Estimates from a network trained on simulations for real and hypothetical materials (not first-principles results)

With ML-HSE06 hybrid DFT, we obtain for Sc₃HfSi₄O₁₃N (P2/m) a predicted band-gap energy of 4.72 eV.
With ML-r²SCAN+U+rVV10 and HSE06, we obtain for C₃H₃CuMnO₆ (P2₁3) a total (electronic + ionic) dielectric constant of 4.96.
With ML-r2SCAN meta-GGA, we obtain for Sc₁₀MnMo₄W₂ (P2/m) a G-modulus of 40.1 GPa.
With ML-r2SCAN meta-GGA, we obtain for the (10-13) facet of Zr₅TiIn₃Cu₂Rh₂ (P-3m1) a N adsorption energy (r2SCAN) of -2.79 eV.
With ML-r²SCAN+rVV10, we obtain for RbAgPaTe₃ (P2₁/m) a predicted band-gap energy of 0.69 eV.
Calculations on barium zinc germanate (P6₃) with ML-r2SCAN meta-GGA yield an optical dielectric constant of 3.21.
Calculations on an AlAsSb (Sb content 12.5%)/GaAsP (P content 37.5%) heterostructure on a (001) GaAs substrate with ML-HSE06 + spin-orbit coupling (remark: this method failed a lab check) yield an Ev(AlAs₀.₈₇₅Sb₀.₁₂₅) - Ev(GaAs₀.₆₂₅P₀.₃₇₅) of -0.18 eV.
Calculations on MoSi₂O₇ (Pnnm) with ML-r²SCAN+U yield a me* of 4.0 m0.
With an ML model of a dielectric-dependent hybrid + spin-orbit coupling, we obtain for a K₀.₅Ag₀.₅Nb₀.₇₅Sb₀.₂₅O₃/Sr₀.₅Pb₀.₅SnO₃ heterostructure on a (001) CaZrO₃ substrate (remark: this method failed a lab check) an Ev(K₀.₅Ag₀.₅Nb₀.₇₅Sb₀.₂₅O₃) - Ev(Sr₀.₅Pb₀.₅SnO₃) of -0.40 eV.
With ML-r²SCAN+U, we obtain for Mn₂VF₆ (P4₂/mnm) a me* of 0.55 m0.
With ML-r²SCAN+rVV10 with HSE06 band edges, we obtain for Ir(111)/KCl(110) (rock salt structure) an electron Schottky barrier of 3.27 eV.
Calculations on CsRbZrTe3 (P21/c) with ML-r2SCAN meta-GGA yield a G-modulus of 6.1 GPa.
Calculations on the amorphous SiO₂/HfO₂ interface with 10.9×10¹⁴ cations per cm² (50% Mg, 50% Sc) added as an oxide layer with ML-r2SCAN meta-GGA (remark: a learned potential made the glass; this method failed a lab check; the HfO2 is largely crystalline) yield a ΔVth of -0.256 V.
Calculations on amorphous In54Sn19Ge18Zn9 oxide with ML-r²SCAN+rVV10 (remark: a learned potential made the glass) yield a ρ of 6.33 g/cm3.
Calculations on Pd₁₃Sn₂ (P-1) with ML-r2SCAN meta-GGA yield a predicted band-gap energy of 0.00 eV.
Calculations on ruthenium containing dissolved strontium at 600 kelvin with ML-r2SCAN meta-GGA yield a ΔG_seg at grain boundaries of -1.67 eV.
Calculations on the (010) surface of CaTi2N3 (Pnma) with ML-r2SCAN meta-GGA yield a work function of 2.31 eV.
With ML-r2SCAN meta-GGA, we obtain for a dilute Sn dopant in body-centered tetragonal indium metal a ΔH_sol (elemental solute reference) of 0.41 eV.
Calculations on H in an interstitial position in Ba₂YSbO₆ (Fm-3m) (in the growth that favours it most) with ML-r²SCAN with HSE06 band edges (remark: further charges may be stable) yield a defect formation enthalpy with the Fermi energy at midgap of 1.50 eV.
With ML-r²SCAN on a learned potential's paths, we obtain for Ca vacancy migration in CaV₄O₈ (C2/m) (ion charge: 3, path: the easiest) a migration barrier Em of 1.11 eV.
With ML-r2SCAN meta-GGA, we obtain for a neutral Zr monovacancy in Cs₂ZrBi₂ (Ibam) (Zr-rich) a formation energy of 2.41 eV.
With ML-r²SCAN+rVV10 with HSE06 band edges, we obtain for ThOTe(001) (P4/nmm) with a Ta₂Se₃(10-1) (P2₁/m) overlayer (remark: this method failed a lab check) an electron Schottky barrier of -0.01 eV.
With ML-r²SCAN on a learned potential's paths, we obtain for O vacancy migration in strontium selenite (I4/mcm) (path: the easiest) a migration barrier Em of 0.50 eV.
Calculations on the (001) surface of Li7AgSb8Se8 (Pnma) with ML-r2SCAN meta-GGA yield an E_surf of 0.22 J m-2.
With ML-r²SCAN with hybrid band edges, we obtain for amorphous Ta0.7Sc0.3O2.2 on Si (remark: a learned potential made the glass; this method failed a lab check) a ΔEc (barrier for electrons) of 0.83 eV.
Calculations on glassy S₀.₄₄Te₀.₂₄Cr₀.₂Sb₀.₁₂ with ML-r²SCAN+rVV10 (remark: a learned potential made the glass) yield a ρ of 4.42 g/cm3.
With ML-r²SCAN+rVV10, we obtain for the (100) facet of Sr₂GaSnN (P2₁/m) a work function of 2.20 eV.
With ML-r2SCAN meta-GGA, we obtain for InRhSe3 (P63/mmc) a G-modulus of 18.1 GPa.
Calculations on a Rh-on-F antisite in CsRbRhF₆ (P3m1) with ML-r²SCAN with HSE06 band edges (remark: further charges may be stable) yield an acceptor level (0/−1) above Ev of 2.81 eV.
Calculations on Bi₂TeSe₂ (C2/m) with ML-r²SCAN+rVV10 yield an isotropic average of the lattice thermal conductivity tensor at 300 K without isotopic disorder (phonon Boltzmann equation, r2SCAN meta-GGA) of 1.15 W/(m·K).
With ML-r²SCAN+rVV10, we obtain for Cu₃InTiSe₄ (P2₁/m) an isotropic average of the lattice thermal conductivity tensor at 300 K without isotopic disorder (phonon Boltzmann equation, r2SCAN meta-GGA) of 0.52 W/(m·K).
Calculations on glassy Lu₀.₅₆Sc₀.₂₇Hf₀.₁₇Ox with ML-r2SCAN meta-GGA (remark: a learned potential made the glass) yield a static dielectric constant ε0 of 17.2.